These calculated values have been blurred a little, so none is exact

{"formula": "TiO2", "sg": "I41/amd", "case": "In migration by the interstitial mechanism, anatase, charge +3", "xc": "approximate r2SCAN", "energy barrier for diffusion (excluding formation) (in all three dimensions) [eV]": 0.64}
{"formula": "Ga2O3", "sg": "C2/m", "case": "S_i, q = 0, β-phase", "xc": "approximate HSE06", "activation energy for migration (along [0 1 0]) [eV]": 0.3}
{"formula": "ZnS", "sg": "F-43m", "case": "La migration by the interstitial mechanism, zinc-blende, charge +3", "xc": "approximate HSE06", "migration barrier (in all three dimensions) [eV]": 0.76}
{"formula": "Si3N4", "sg": "P63/m", "case": "+1 state of diffusing Au interstitials, β-phase", "xc": "approximate r2SCAN", "migration barrier (along [0 0 1]) [eV]": 0.17}
{"formula": "Y3Al5O12", "case": "Br interstitial, q = -1, garnet", "xc": "approximate r2SCAN", "remark": "In r2SCAN a form with the displaced host atom further from the guest, or the host further rearranged, lies up to 0.9 eV below the lowest compact form", "migration enthalpy (in all three dimensions) [eV]": 1.12}
{"formula": "bulk hexagonal BN", "case": "F(i), q = -1", "xc": "approximate r2SCAN", "long-range migration barrier (within the (0 0 1) plane) [eV]": 0.09}
{"formula": "rhombohedral YOF", "case": "C on interstitial sites in the +4 charge state", "xc": "approximate HSE06", "remark": "In r2SCAN a form with the displaced host atom further from the guest, or the host further rearranged, lies up to 0.2 eV below the lowest compact form; In r2SCAN the search met a form with two or more host atoms on other elements' sites, 1.8 eV under the path's top", "rate-limiting migration barrier (within the (0 0 1) plane) [eV]": 1.5}
{"formula": "Ru", "sg": "P63/mmc", "case": "Co(Ru) diffusing via V(Ru), hcp", "xc": "approximate r2SCAN", "migration barrier (in all three dimensions) [eV]": 2.1}
{"formula": "rutile SnO2", "case": "Si in interstitial configuration in charge state +4", "xc": "approximate r2SCAN", "remark": "In r2SCAN a form with the displaced host atom further from the guest, or the host further rearranged, lies up to 0.2 eV below the lowest compact form", "energy barrier for diffusion (excluding formation) (along [0 0 1]) [eV]": 0.08}
{"formula": "SiGe", "sg": "F-43m", "case": "H on interstitial sites, q = -1, ordered zinc-blende", "xc": "approximate HSE06", "migration barrier (in all three dimensions) [eV]": 1.34}
{"formula": "SiC", "sg": "P63mc", "case": "interstitial germanium diffusion, 4H, charge +2", "xc": "approximate r2SCAN", "migration energy (within the (0 0 1) plane) [eV]": 2.12}
{"formula": "θ-Al2O3", "case": "Y_Al with a neighbouring V_Al in the -3 charge state", "xc": "approximate r2SCAN", "kinetic barrier to long-range diffusion (along [0 1 0]) [eV]": 3.03}